Rough figures, taken from calculations and perturbed at random.

Here the segregation energy from bulk GaP for the GaP/Si(001) interface containing O interstitials (0.84×10¹⁴ per cm²) is given by approximate r2SCAN as -1.58 eV.
Modelling a substitutional Sc impurity (Ga or In site) at the In0.25Ga0.75N/GaN(0001) interface (2.85×10¹⁴ per cm²) (remark: a nearly equal site gives another shift) with approximate HSE06, one finds that the segregation energy from bulk In0.25Ga0.75N is -0.05 eV.
Approximate HSE06 binding energy of the complex for neutral pair from neutral constituents (energy released on pairing) for the vacancy-Ti pair (VIn–TiIn) in c-In2O3: about 1.2 eV.
Within the approximate r2SCAN approximation, the E(dopant in In0.25Ga0.75N) − E(dopant in GaN) for C_N at the In0.25Ga0.75N/GaN(0001) interface (2.85×10¹⁴ per cm²) takes the value about -0.20 eV.
With approximate PBE0, the transition level (-2/0) above Ev for the Al-Al pair (AlLa–AlLa) in hexagonal La2O3 (P-3m1, No. 164) (remark: some electrons of Al_La–Al_La(-2) may be the host's own) is 6.0 eV.
